Compound & Space group & System & Theory & Remark & Result \\
\hline
V2O5 & P21/m & O migration by the vacancy mechanism, charge: -2, path: the easiest & ML-HSE06 on a learned potential's paths & - & E$_{m}$ 0.88 eV \\
amorphous Ta59P28Si7B6 & - & - & ML-r²SCAN & a learned potential made the glass & ΔE$_{form}$ -0.45 eV per atom \\
Ca$_{3}$Nb$_{4}$O$_{12}$(100) surface & Im-3m & - & ML-r²SCAN & - & surface energy γ 1.09 J/m^2 \\
Y2Ni2Sn & P4/mbm & - & ML-PBEsol + spin-orbit coupling & - & bulk resistivity at room temperature 33.7 uOhm cm \\
Im-3m V(110) on Fm-3m HoN(100) & - & - & ML-r2SCAN+rVV10 with HSE06 band edges & this method failed a lab check; 4f levels left out & n-SBH -0.27 eV \\
half-Heusler LiZnP(110) on top of cubic InP(100) & - & - & ML-r2SCAN+rVV10 & this method failed a lab check & work of separation 1.01 J/m^2 \\
Zr$_{3}$W$_{2}$N$_{6}$(12-32) surface & R-3m & - & an ML model of the study of adsorption in HSE06 (starting from r2SCAN+rVV10's structures) & - & HSE06-calculated sulfur adsorption energy ΔE_S -2.08 eV \\
AsTeAt & P3m1 & - & ML-HSE06 & - & estimated energy gap 1.08 eV \\